Surrogate-model predictions

Task: estimate the ML-HSE06 result for the Be_Hf-C_O associate in hafnium oxide (HfO2) (Pca2_1, orthorhombic).
Answer: binding energy of the complex (Be_Hf²⁻ + C_O⁴⁺ → (Be_Hf–C_O)²⁺, positive means attraction) 4.33 eV